Learned estimates of DFT results (not first-principles results).

We ran ML-r²SCAN+rVV10 on amorphous Al0.81Lu0.19O0.072N0.952 (remark: a learned potential made the glass) and found that its formation energy is -1.57 eV/atom. When amorphous As28Te34Se38 is calculated with ML-r²SCAN+rVV10 (remark: a learned potential made the glass), the formation energy is 0.04 eV/atom. We ran ML-r²SCAN+rVV10 on amorphous In20Ge8Co55Te17 (remark: a learned potential made the glass) and found that its formation energy is 0.10 eV/atom. We ran ML-r²SCAN+rVV10 on amorphous 61ZrO2-25TiO2-14PbO (mol%) (remark: a learned potential made the glass) and found that its formation energy is -3.35 eV/atom. We ran ML-r²SCAN+rVV10 on amorphous 22.7In2O3-42.9GeO2-34.4ZnO (mol%) (remark: a learned potential made the glass) and found that its formation energy is -1.73 eV/atom. When amorphous 59SnO2-28ZnO-13SiO2 (mol%) is calculated with ML-r²SCAN+rVV10 (remark: a learned potential made the glass), the formation energy is -1.87 eV/atom. When amorphous Co69B24Ti7 is calculated with ML-r²SCAN (remark: a learned potential made the glass), the formation energy is -0.06 eV/atom. We ran ML-r²SCAN+rVV10 on amorphous Si61Sr24Y15 oxide (remark: a learned potential made the glass) and found that its formation energy is -3.24 eV/atom. We ran ML-r²SCAN+rVV10 on amorphous Sb35Ge9Si4Se52 (remark: a learned potential made the glass) and found that its formation energy is -0.15 eV/atom. When amorphous 68.2Sc2O3-18.7Al2O3-13.1MgO (mol%) is calculated with ML-r²SCAN+rVV10 (remark: a learned potential made the glass), the formation energy is -3.62 eV/atom. We ran ML-r²SCAN+rVV10 on amorphous N54Se46 at 2.513 g/cm³ (remark: a learned potential made the glass) and found that its formation energy is 0.26 eV/atom. When amorphous Fe38N46Co16 is calculated with ML-r²SCAN (remark: a learned potential made the glass), the formation energy is 0.04 eV/atom. We ran ML-r²SCAN+rVV10 on amorphous Hf0.55Zr0.31Al0.14O1.428N0.335 (remark: a learned potential made the glass) and found that its formation energy is -3.23 eV/atom. We ran ML-r²SCAN+rVV10 on amorphous Si0.58Zr0.29Y0.13O0.367N1.045 (remark: a learned potential made the glass) and found that its formation energy is -1.83 eV/atom. We ran ML-r²SCAN on amorphous W58Ir29Ti9Zr4 (remark: a learned potential made the glass) and found that its formation energy is 0.03 eV/atom. We ran ML-r²SCAN on amorphous Fe88B8Ni4 (remark: a learned potential made the glass) and found that its formation energy is 0.09 eV/atom. We ran ML-r²SCAN+rVV10 on amorphous 83.2TeO2-5.3Ta2O5-9.5TiO2-2.1SiO2 (mol%) (remark: a learned potential made the glass) and found that its formation energy is -1.52 eV/atom. When amorphous Fe32Al68 is calculated with ML-r²SCAN (remark: a learned potential made the glass), the formation energy is -0.03 eV/atom. We ran ML-r²SCAN+rVV10 on amorphous Zr74Mo26 oxide (remark: a learned potential made the glass) and found that its formation energy is -3.24 eV/atom. We ran ML-r²SCAN+rVV10 on amorphous Y63Ni37 oxide (remark: a learned potential made the glass) and found that its formation energy is -3.15 eV/atom. We ran ML-r²SCAN on amorphous Au37Ni37P13B13 (remark: a learned potential made the glass) and found that its formation energy is -0.08 eV/atom. When amorphous 59.3SnO2-26.5ZnO-5.8Al2O3-8.5HfO2 (mol%) is calculated with ML-r²SCAN+rVV10 (remark: a learned potential made the glass), the formation energy is -2.04 eV/atom. When amorphous 65.2Y2O3-26.1SiO2-8.7La2O3 (mol%) is calculated with ML-r²SCAN+rVV10 (remark: a learned potential made the glass), the formation energy is -3.72 eV/atom. When amorphous Ge38Sb21Te41 is calculated with ML-r²SCAN+rVV10 (remark: a learned potential made the glass), the formation energy is 0.09 eV/atom.